Estimated by a model fitted to DFT

compound  functional  remark  ideal work of separation [J/m²]
Ir (001) bonded to KCl (001) (rock salt type)  ML-r2SCAN+rVV10  this method failed a lab check: a work of adhesion's change between two substrates  0.51